Estimates from a network trained on simulations for real and hypothetical materials (not first-principles results).

[ML-DFT-r2SCAN] KBiNb2O7 in Pmc21, at a temperature of 300 K: kL (no isotope scattering) = 1.85 W/m·K
[ML-DFT-r2SCAN] AlF3 in Cmmm: lattice contribution to the thermal conductivity at 300 K (directional average, single isotope per element, r2SCAN + BTE) = 16.3 W/m·K
[ML-DFT-r2SCAN] H2Si2O3 in R3m, at a temperature of 300 K: kL (no isotope scattering) = 7.7 W/m·K
[ML-r2SCAN+U] Tl2Ge2O7 in P4/m, at a temperature of 300 K: kL (no isotope scattering) = 2.06 W/m·K
[ML-DFT-r2SCAN] BaSO4 in Pnma: lattice contribution to the thermal conductivity at 300 K (directional average, single isotope per element, r2SCAN + BTE) = 0.89 W/m·K
[ML-DFT-r2SCAN] Cs2Li2MoO4 in Cmce: lattice contribution to the thermal conductivity at 300 K (directional average, single isotope per element, r2SCAN + BTE) = 1.37 W/m·K
[ML-r2SCAN+U] CsMg7Zn7FeO16 in Pmmm, at a temperature of 300 K: kL (no isotope scattering) = 10.5 W/m·K
[ML-DFT-r2SCAN] K5Zn5Ga2B3O15 in P213: lattice contribution to the thermal conductivity at 300 K (directional average, single isotope per element, r2SCAN + BTE) = 1.14 W/m·K
[ML-r2SCAN+rVV10] CaAs in P-62m: lattice contribution to the thermal conductivity at 300 K (directional average, single isotope per element, r2SCAN + BTE) = 5.9 W/m·K
[ML-DFT-r2SCAN] NiYb7O12 in P21/c: lattice contribution to the thermal conductivity at 300 K (directional average, single isotope per element, r2SCAN + BTE) = 5.5 W/m·K
[ML-DFT-r2SCAN] TaSbO5 in C2/m, temperature: 300: lattice contribution to the thermal conductivity at 300 K (directional average, single isotope per element, r2SCAN + BTE) = 15.8 W/m·K
[ML-DFT-r2SCAN] MgFe3Se4 in P-43m: lattice contribution to the thermal conductivity at 300 K (directional average, single isotope per element, r2SCAN + BTE) = 8.6 W/m·K
[ML-r2SCAN+rVV10] Pb3MgS4 in P4/mmm, at 300 K: kL (no isotope scattering) = 1.49 W/m·K
[ML-DFT-r2SCAN] Cd3PtO2(BO3)2 in C2/m, at a temperature of 300 K: kL (no isotope scattering) = 7.0 W/m·K
[ML-r2SCAN+U] Sr3MnCe2O9 in P-3m1, at a temperature of 300 K: kL (no isotope scattering) = 2.34 W/m·K
[ML-DFT-r2SCAN] Sn4PtTi2O10 in Cmce, at a temperature of 300 K: kL (no isotope scattering) = 2.33 W/m·K
[ML-r2SCAN+rVV10] ZnNiBr4 in Cmcm, temperature: 300: lattice contribution to the thermal conductivity at 300 K (directional average, single isotope per element, r2SCAN + BTE) = 1.89 W/m·K
[ML-r2SCAN+rVV10] BeGeSbP in Cc, temperature: 300: lattice contribution to the thermal conductivity at 300 K (directional average, single isotope per element, r2SCAN + BTE) = 39 W/m·K
[ML-r2SCAN+rVV10] SrBaZnAs2 in Cmc21, at a temperature of 300 K: kL (no isotope scattering) = 1.64 W/m·K
[ML-r2SCAN+U] FeSiSbO6 in P42nm, at a temperature of 300 K: kL (no isotope scattering) = 22.2 W/m·K
[ML-r2SCAN+rVV10] KNa2CuSn2Se5 in Pnnm: lattice contribution to the thermal conductivity at 300 K (directional average, single isotope per element, r2SCAN + BTE) = 0.71 W/m·K
[ML-DFT-r2SCAN] Sc2GeO5 in C2/c, temperature: 300: lattice contribution to the thermal conductivity at 300 K (directional average, single isotope per element, r2SCAN + BTE) = 9.0 W/m·K
[ML-DFT-r2SCAN] AgPd(TeO4)2 in C2/m, at 300 K: kL (no isotope scattering) = 3.15 W/m·K
[ML-DFT-r2SCAN] La4Sc2O9 in P21/c, at a temperature of 300 K: kL (no isotope scattering) = 1.94 W/m·K
[ML-r2SCAN+rVV10] Li3USn2S6 in C2/m: lattice contribution to the thermal conductivity at 300 K (directional average, single isotope per element, r2SCAN + BTE) = 1.26 W/m·K
[ML-r2SCAN+U] BaSbAsO6 in P312, at a temperature of 300 K: kL (no isotope scattering) = 8.3 W/m·K
[ML-DFT-r2SCAN] CdFe15Bi2S6O24 in P-1, at 300 K: kL (no isotope scattering) = 1.63 W/m·K
[ML-DFT-r2SCAN] Pr2HfS5 in Pnma: lattice contribution to the thermal conductivity at 300 K (directional average, single isotope per element, r2SCAN + BTE) = 2.74 W/m·K
[ML-r2SCAN+rVV10] ordered Hg0.25Mg0.75Te in P1: lattice contribution to the thermal conductivity at 300 K (directional average, single isotope per element, r2SCAN + BTE) = 1.60 W/m·K
[ML-r2SCAN+rVV10] HgBe4Te5 in I-4, temperature: 300: lattice contribution to the thermal conductivity at 300 K (directional average, single isotope per element, r2SCAN + BTE) = 6.1 W/m·K
[ML-DFT-r2SCAN] AgCuGaF6 in P-1, at a temperature of 300 K: kL (no isotope scattering) = 1.36 W/m·K
[ML-DFT-r2SCAN] K3NaTc2O8 in C2: lattice contribution to the thermal conductivity at 300 K (directional average, single isotope per element, r2SCAN + BTE) = 0.77 W/m·K